# Surrogate-model predictions for possibly hypothetical materials (not calculations)

Formula, Space group, Method, Formation energy [eV/atom]
V12Ga3Sb (vanadium gallium antimonide), "Pmmm, orthorhombic", ML-r2SCAN, -0.23
Sr3AgOsO6, R-3c, ML-r2SCAN, -2.19